# Output of a DFT surrogate (not simulated directly)

Crystal & Space group & Functional & Result \\
\hline
non-crystalline Al$_{19.9}$Sc$_{10.1}$Si$_{5.1}$Y$_{3.9}$O$_{61}$ & - & an ML model of a learned potential & specific mass 3.34 g/cm^3 \\
Zr$_2$La & No. 141 & ML-r²SCAN & resistivity ρ at 300 K 78 uOhm cm \\
Au2ZnAl & Cm & ML-r²SCAN & predicted energy band gap 0.00 eV \\
Fe$_2$ZrO$_5$ & No. 63 & ML-r2SCAN+U & m$_e$* 12.3 m₀ \\